compound, functional, remark, result
"Cd₀.₃₁₂₅Mg₀.₆₈₇₅S₀.₅₆₂₅Te₀.₄₃₇₅/ZnCdTe (Zn fraction 0.8125) heterojunction, (110) orientation, at the in-plane lattice constant of GaSb", ML-HSE06 + SOC, this method failed a lab check, conduction band offset Ec(Zn₀.₈₁₂₅Cd₀.₁₈₇₅Te) − Ec(Cd₀.₃₁₂₅Mg₀.₆₈₇₅S₀.₅₆₂₅Te₀.₄₃₇₅) 0.46 eV
"In₀.₁₂₅Ga₀.₈₇₅As₀.₀₆₂₅Sb₀.₉₃₇₅/MgSe heterojunction, (001) orientation, at the in-plane lattice constant of GaSb", ML-HSE06 + SOC, this method failed a lab check, conduction band offset Ec(MgSe) − Ec(In₀.₁₂₅Ga₀.₈₇₅As₀.₀₆₂₅Sb₀.₉₃₇₅) 0.49 eV
"GaSb/InGaSb (In fraction 0.75) heterojunction, (001) orientation, at the in-plane lattice constant of InP", ML-HSE06 + SOC, this method failed a lab check, conduction band offset Ec(In₀.₇₅Ga₀.₂₅Sb) − Ec(GaSb) -0.41 eV
"InAsP (P fraction 0.625)/Al₀.₀₆₂₅Ga₀.₉₃₇₅As₀.₃₁₂₅Sb₀.₆₈₇₅ heterojunction, (001) orientation, at the in-plane lattice constant of Al₀.₅₆₂₅Ga₀.₄₃₇₅Sb", ML-HSE06 + SOC, this method failed a lab check, conduction band offset Ec(Al₀.₀₆₂₅Ga₀.₉₃₇₅As₀.₃₁₂₅Sb₀.₆₈₇₅) − Ec(InAs₀.₃₇₅P₀.₆₂₅) 0.29 eV
"In₀.₃₇₅Al₀.₆₂₅As₀.₆₂₅Sb₀.₃₇₅/In₀.₁₂₅Al₀.₈₇₅As₀.₃₇₅Sb₀.₆₂₅ heterojunction, (001) orientation, at the in-plane lattice constant of In₀.₀₆₂₅Al₀.₉₃₇₅Sb", ML-HSE06 + SOC, this method failed a lab check, conduction band offset Ec(In₀.₁₂₅Al₀.₈₇₅As₀.₃₇₅Sb₀.₆₂₅) − Ec(In₀.₃₇₅Al₀.₆₂₅As₀.₆₂₅Sb₀.₃₇₅) 0.34 eV
"In₀.₆₈₇₅Ga₀.₃₁₂₅As₀.₆₂₅P₀.₃₇₅/Zn₀.₀₆₂₅Cd₀.₉₃₇₅S₀.₆₂₅Se₀.₃₇₅ heterojunction, (110) orientation, at the in-plane lattice constant of In₀.₈₇₅Ga₀.₁₂₅Sb", ML-HSE06 + SOC, this method failed a lab check, conduction band offset Ec(Zn₀.₀₆₂₅Cd₀.₉₃₇₅S₀.₆₂₅Se₀.₃₇₅) − Ec(In₀.₆₈₇₅Ga₀.₃₁₂₅As₀.₆₂₅P₀.₃₇₅) 0.42 eV
"In₀.₄₃₇₅Al₀.₅₆₂₅As₀.₇₅Sb₀.₂₅/In₀.₁₈₇₅Al₀.₈₁₂₅As₀.₈₁₂₅Sb₀.₁₈₇₅ heterojunction, (001) orientation, at the in-plane lattice constant of InP", ML-HSE06 + SOC, this method failed a lab check, conduction band offset Ec(In₀.₁₈₇₅Al₀.₈₁₂₅As₀.₈₁₂₅Sb₀.₁₈₇₅) − Ec(In₀.₄₃₇₅Al₀.₅₆₂₅As₀.₇₅Sb₀.₂₅) 0.21 eV
"In₀.₁₈₇₅Ga₀.₈₁₂₅P₀.₅Sb₀.₅/MgSeTe (Te fraction 0.125) heterojunction, (110) orientation, at the in-plane lattice constant of Al₀.₁₂₅Ga₀.₈₇₅P", ML-HSE06 + SOC, this method failed a lab check, conduction band offset Ec(MgSe₀.₈₇₅Te₀.₁₂₅) − Ec(In₀.₁₈₇₅Ga₀.₈₁₂₅P₀.₅Sb₀.₅) 0.11 eV
In0.3125Al0.6875P/In0.4375Ga0.5625As on CdS(001), ML-HSE06 + SOC, this method failed a lab check, conduction band offset Ec(In₀.₄₃₇₅Ga₀.₅₆₂₅As) − Ec(In₀.₃₁₂₅Al₀.₆₈₇₅P) -0.46 eV
Si/Si0.59375Ge0.40625 on GaAs(001), ML-HSE06 + SOC, this method failed a lab check, conduction band offset Ec(Si₀.₅₉₃₇₅Ge₀.₄₀₆₂₅) − Ec(Si) 0.34 eV
In0.125Al0.875As/ZnS0.125Se0.5Te0.375 on GaAs(001), ML-HSE06 + SOC, this method failed a lab check, conduction band offset Ec(ZnS₀.₁₂₅Se₀.₅Te₀.₃₇₅) − Ec(In₀.₁₂₅Al₀.₈₇₅As) 0.04 eV
"SiGe (Ge fraction 0.15625)/AlAs heterojunction, (110) orientation, at the in-plane lattice constant of GaAs", ML-HSE06 + SOC, this method failed a lab check, conduction band offset Ec(AlAs) − Ec(Si₀.₈₄₃₇₅Ge₀.₁₅₆₂₅) 0.36 eV
"AlPSb (Sb fraction 0.1875)/GaAs heterojunction, (001) orientation, at the in-plane lattice constant of Si₀.₃₁₂₅Ge₀.₆₈₇₅", ML-HSE06 + SOC, this method failed a lab check, conduction band offset Ec(GaAs) − Ec(AlP₀.₈₁₂₅Sb₀.₁₈₇₅) 0.26 eV
"Ge/AlAsSb (Sb fraction 0.375) heterojunction, (001) orientation, at the in-plane lattice constant of GaAs", ML-HSE06 + SOC, this method failed a lab check, conduction band offset Ec(AlAs₀.₆₂₅Sb₀.₃₇₅) − Ec(Ge) -0.10 eV
In0.4375Ga0.5625P0.3125Sb0.6875/In0.3125Al0.125Ga0.5625P on InP(001), ML-HSE06 + SOC, this method failed a lab check, conduction band offset Ec(In₀.₃₁₂₅Al₀.₁₂₅Ga₀.₅₆₂₅P) − Ec(In₀.₄₃₇₅Ga₀.₅₆₂₅P₀.₃₁₂₅Sb₀.₆₈₇₅) 0.07 eV
"GaAsSb (Sb fraction 0.625)/InGaP (In fraction 0.875) heterojunction, (001) orientation, at the in-plane lattice constant of InP", ML-HSE06 + SOC, this method failed a lab check, conduction band offset Ec(In₀.₈₇₅Ga₀.₁₂₅P) − Ec(GaAs₀.₃₇₅Sb₀.₆₂₅) -0.20 eV
"GaAsSb (Sb fraction 0.5)/In₀.₆₂₅Al₀.₂₅Ga₀.₁₂₅As₀.₈₁₂₅P₀.₁₈₇₅ heterojunction, (110) orientation, at the in-plane lattice constant of GaAs", ML-HSE06 + SOC, this method failed a lab check, conduction band offset Ec(In₀.₆₂₅Al₀.₂₅Ga₀.₁₂₅As₀.₈₁₂₅P₀.₁₈₇₅) − Ec(GaAs₀.₅Sb₀.₅) -0.16 eV
"AlGaAs (Al fraction 0.0625)/InAlAs (In fraction 0.0625) heterojunction, (001) orientation, at the in-plane lattice constant of Hg₀.₃₇₅Mg₀.₆₂₅S", ML-HSE06 + SOC, this method failed a lab check, conduction band offset Ec(In₀.₀₆₂₅Al₀.₉₃₇₅As) − Ec(Al₀.₀₆₂₅Ga₀.₉₃₇₅As) 0.23 eV
"Hg₀.₅₆₂₅Zn₀.₁₈₇₅Cd₀.₂₅Te/Hg₀.₂₅Cd₀.₇₅S₀.₀₆₂₅Te₀.₉₃₇₅ heterojunction, (001) orientation, at the in-plane lattice constant of Zn₀.₀₆₂₅Mg₀.₉₃₇₅Te", ML-HSE06 + SOC, this method failed a lab check, conduction band offset Ec(Hg₀.₂₅Cd₀.₇₅S₀.₀₆₂₅Te₀.₉₃₇₅) − Ec(Hg₀.₅₆₂₅Zn₀.₁₈₇₅Cd₀.₂₅Te) 0.21 eV
"InGaP (In fraction 0.3125)/AlP heterojunction, (001) orientation, at the in-plane lattice constant of Al₀.₁₂₅Ga₀.₈₇₅P", ML-HSE06 + SOC, this method failed a lab check, conduction band offset Ec(AlP) − Ec(In₀.₃₁₂₅Ga₀.₆₈₇₅P) -0.51 eV
In0.625Ga0.375As0.4375P0.5625/InAs0.5P0.5 on InP(001), ML-HSE06 + SOC, this method failed a lab check, conduction band offset Ec(InAs₀.₅P₀.₅) − Ec(In₀.₆₂₅Ga₀.₃₇₅As₀.₄₃₇₅P₀.₅₆₂₅) -0.13 eV
"In₀.₁₂₅Ga₀.₈₇₅As₀.₅₆₂₅P₀.₄₃₇₅/InGaP (In fraction 0.875) heterojunction, (001) orientation, at the in-plane lattice constant of In₀.₈₁₂₅Ga₀.₁₈₇₅P", ML-HSE06 + SOC, this method failed a lab check, conduction band offset Ec(In₀.₈₇₅Ga₀.₁₂₅P) − Ec(In₀.₁₂₅Ga₀.₈₇₅As₀.₅₆₂₅P₀.₄₃₇₅) -0.09 eV
In0.8125Ga0.1875P/In0.3125Ga0.6875Sb on In0.4375Ga0.5625Sb(001), ML-HSE06 + SOC, this method failed a lab check, conduction band offset Ec(In₀.₃₁₂₅Ga₀.₆₈₇₅Sb) − Ec(In₀.₈₁₂₅Ga₀.₁₈₇₅P) 0.37 eV
"ZnMgTe (Zn fraction 0.8125)/AlSb heterojunction, (001) orientation, at the in-plane lattice constant of AlSb", ML-HSE06 + SOC, this method failed a lab check, conduction band offset Ec(AlSb) − Ec(Zn₀.₈₁₂₅Mg₀.₁₈₇₅Te) 0.00 eV
"In₀.₃₁₂₅Al₀.₄₃₇₅Ga₀.₂₅As₀.₆₂₅Sb₀.₃₇₅/CdSe heterojunction, (001) orientation, at the in-plane lattice constant of InP", ML-HSE06 + SOC, this method failed a lab check, conduction band offset Ec(CdSe) − Ec(In₀.₃₁₂₅Al₀.₄₃₇₅Ga₀.₂₅As₀.₆₂₅Sb₀.₃₇₅) -0.77 eV
"AlAsSb (Sb fraction 0.375)/AlP heterojunction, (001) orientation, at the in-plane lattice constant of InP", ML-HSE06 + SOC, this method failed a lab check, conduction band offset Ec(AlP) − Ec(AlAs₀.₆₂₅Sb₀.₃₇₅) -0.57 eV
"Al₀.₃₇₅Ga₀.₆₂₅As₀.₃₇₅Sb₀.₆₂₅/InAsP (P fraction 0.1875) heterojunction, (001) orientation, at the in-plane lattice constant of InP", ML-HSE06 + SOC, this method failed a lab check, conduction band offset Ec(InAs₀.₈₁₂₅P₀.₁₈₇₅) − Ec(Al₀.₃₇₅Ga₀.₆₂₅As₀.₃₇₅Sb₀.₆₂₅) -0.98 eV
Al0.625Ga0.375Sb/In0.625Al0.375As0.8125Sb0.1875 on GaSb(001), ML-HSE06 + SOC, this method failed a lab check, conduction band offset Ec(In₀.₆₂₅Al₀.₃₇₅As₀.₈₁₂₅Sb₀.₁₈₇₅) − Ec(Al₀.₆₂₅Ga₀.₃₇₅Sb) -0.90 eV
"GaN/Mg₀.₂₅Cd₀.₀₆₂₅Zn₀.₆₈₇₅O heterojunction, (0001) orientation, at the in-plane lattice constant of GaN", ML-HSE06 + SOC, this method failed a lab check, conduction band offset Ec(Mg₀.₂₅Cd₀.₀₆₂₅Zn₀.₆₈₇₅O) − Ec(GaN) -0.23 eV
"GaAsSb (Sb fraction 0.1875)/AlGaSb (Al fraction 0.5625) heterojunction, (001) orientation, at the in-plane lattice constant of InAs", ML-HSE06 + SOC, this method failed a lab check, conduction band offset Ec(Al₀.₅₆₂₅Ga₀.₄₃₇₅Sb) − Ec(GaAs₀.₈₁₂₅Sb₀.₁₈₇₅) 1.09 eV
"AlAsP (P fraction 0.4375)/InAlAs (In fraction 0.75) heterojunction, (001) orientation, at the in-plane lattice constant of InP", ML-HSE06 + SOC, this method failed a lab check, conduction band offset Ec(In₀.₇₅Al₀.₂₅As) − Ec(AlAs₀.₅₆₂₅P₀.₄₃₇₅) -0.23 eV
"GaAsSb (Sb fraction 0.75)/In₀.₇₅Ga₀.₂₅As₀.₆₂₅Sb₀.₃₇₅ heterojunction, (001) orientation, at the in-plane lattice constant of InP", ML-HSE06 + SOC, this method failed a lab check, conduction band offset Ec(In₀.₇₅Ga₀.₂₅As₀.₆₂₅Sb₀.₃₇₅) − Ec(GaAs₀.₂₅Sb₀.₇₅) -0.56 eV